Calculated results with some random noise added

A Si_Hf substitution next to Ti at a Hf site in o-HfO2 (Pca21) was studied in approximate HSE06, where its binding energy (positive if they attract) (Si_Hf(-1) + Ti_Hf(-1) → Si_Hf–Ti_Hf(-2)) equals 0.13 eV.